These notes report only estimates from a machine-learned model of what the named methods would give, not calculations or measurements. Some random noise has been added.

If you need the best-site segregation energy for the CuTe/Si(110) heterointerface hosting substitutional Sn (remark: an idealized interface), ML-predicted r2SCAN gives about -0.4 eV.
For the Zr_i defect at the junction of amorphous Y0.8Ta0.2O1.7 and SiGe3(001) (remark: an idealized interface; a learned potential made the glass), we find the ML-predicted r2SCAN interface segregation energy (lowest-energy interface site minus semiconductor bulk site) to be -5.4 eV.
Applied to Li at an interstitial site in the interfacial region of CoSi2/Si(110) (remark: an idealized interface), ML-predicted r2SCAN gives the solute segregation energy (energy with the dopant at its preferred interface site less that with it in the semiconductor) as about -1.0 eV.
In this work, the dopant segregation energy (best interface site relative to the semiconductor interior, negative if the interface is preferred) for the TiC/Si(111) interface with N on the Si sublattice (remark: an idealized interface) at the ML-predicted r2SCAN level is about -3.3 eV.
Turning to Ta at an interstitial site placed at the Ta2B (relaxed from COD 1511330)-on-Si(110) interface (remark: an idealized interface), the ML-predicted r2SCAN segregation energy (minimum dopant energy over interface sites minus its energy within the semiconductor) amounts to -2.47 eV.
The value we adopt for the ML-predicted r2SCAN segregation energy (best interface site versus semiconductor bulk, negative values favour pile-up) of a single C atom replacing Si at the plane of contact between Ta5Si3 and SiGe(001) (remark: an idealized interface) is -1.4 eV.
Entry for one S atom in an interstitial position at the plane of contact between Ir and SiGe(110) (remark: an idealized interface): ML-predicted r2SCAN dopant segregation energy = -2.0 eV.
For a system consisting of Mg substituting for Ge at the boundary between Ge(110) and a film of In (body-centred tetragonal) (remark: an idealized interface), the ML-predicted r2SCAN segregation energy is about -0.89 eV.
Applied to interstitial Sc at the interface of Y on Ge(001) (remark: an idealized interface), ML-predicted r2SCAN gives the best-site segregation energy (interface minus semiconductor interior) as about -1.8 eV.
For the dopant segregation energy (positive if the dopant prefers the semiconductor interior to every interface site) for C on a host lattice site at the interface that Si(111) forms with ZrC (remark: an idealized interface), the ML-predicted r2SCAN value is -1.0 eV.
When the Ga_Si substitutional defect at the LaCu2 (relaxed from COD 1524225)/Si(001) interface (remark: an idealized interface) is treated with ML-predicted r2SCAN, the segregation energy (negative when the best interface site is more stable than a site inside the semiconductor) is -1.21 eV.
If you need the bulk-to-interface transfer energy (dopant energy at the best interface site minus that in the semiconductor) for a single F interstitial at an interface site in the amorphous Y0.8Sr0.2O1.4/Si(001) stack (remark: an idealized interface; a learned potential made the glass), ML-predicted r2SCAN gives -2.4 eV.
